Machine-learning estimates for materials that may not exist (not simulated directly)

a-Ta0.46Hf0.29Sr0.22Si0.03O2.01
functional: ML-r2SCAN+rVV10
remark: a learned potential made the glass
E_form: -3.3 eV/atom

amorphous La40Ta38B22 oxynitride with 47% N
functional: ML-r2SCAN+rVV10
remark: a learned potential made the glass
E-modulus: 91 GPa